Rough figures, taken from calculations and perturbed at random

| Crystal | Space group | Case | Theory | Remark | Result |
|---|---|---|---|---|---|
| diamond cubic Si | - | Sn–Pt defect pair (Sn_Si–Pt_Si) | approximate DFT-HSE06 | - | transition level below conduction band (+2/+1) 0.77 eV |
| 4H-SiC | - | Si–Mg defect pair (Si_C–Mg_Si) | approximate DFT-HSE06 | - | transition level below conduction band (-1/-2) 1.1 eV |
| α-Al2O3 | R-3c | C on O's site next to N on O's site | approximate DFT-HSE06 | the host may rearrange around C_O–N_O(+3) | transition level below conduction band (+3/+2) 5.9 eV |
| romarchite (SnO) | - | substitutional Ga on the Sn site | approximate DFT-HSE06 | - | transition level below conduction band (0/-1) -0.02 eV |
| zinc-blende SiGe | - | H–vacancy defect pair (H_i–V_Si), modeled as an ordered alloy | approximate DFT-HSE06 | - | transition level below conduction band (+1/0) 1.4 eV |